Predictions of a model fitted to DFT

Sc2Mg2Te3 [R-3m]
functional: ML-DFT (r2SCAN)
interband ε2 at 0.5 eV: 15.6

Mg2NiReO6 [#9]
functional: ML-r2SCAN+U shifted to the HSE06 gap
theoretical maximum power conversion efficiency of a 0.5 μm thick solar cell from direct absorption: 24.8 %

La2RuPt3Ge4 [#115]
functional: ML-DFT (r2SCAN)
largest principal plasma frequency: 4.40 eV

BaSrCa2Mg2P4 [#8]
functional: ML-r2SCAN and r2SCAN+rVV10
high-frequency polarizability α∞: 38.0 Å³ per formula unit

KMg2Ge [#59]
functional: ML-r2SCAN+rVV10
Young's modulus: 31.7 GPa

Ga2Ni [#164]
functional: ML-DFT (r2SCAN)
DOS spin polarization at EF: -3 %

V4Cr2Ga [R-3m]
functional: ML-DFT (r2SCAN)
reflectivity (650 nm): 53.9 %

Mg3SbN [#1]
functional: ML-r2SCAN+rVV10
elastic stiffness constant C12: 43 GPa

Y2AgZr3 [#69]
functional: ML-DFT (r2SCAN)
minimum unscreened plasma energy over polarizations: 2.29 eV

Ba4PdZr3O12 [#176]
functional: ML-r2SCAN shifted to the HSE06 gap
n(0): 2.13

CeGa2 [#74]
functional: ML-DFT (r2SCAN)
elastic stiffness constant C11: 138 GPa

K3Y(PO4)2 [#4]
functional: ML-r2SCAN with spin–orbit coupling
CB spin splitting: 0.0 meV

As16H14BrIO4 [#4]
functional: ML-r2SCAN+rVV10 shifted to the HSE06 gap
refractive index at a wavelength of 589 nm: 2.43

CuCoSnS4 [#74], Sn-site Nb
functional: ML-hybrid DFT (HSE06)
remark: further charges may be stable
(0/-) acceptor level below the conduction band: 0.11 eV

Ir3Fe [#12]
functional: ML-DFT (r2SCAN)
vibrational Helmholtz free energy at 298 K: -24 meV per atom

Cs4Br3Cl [#65]
functional: ML-r2SCAN+rVV10
c-axis electron effective mass: 0.38 mₑ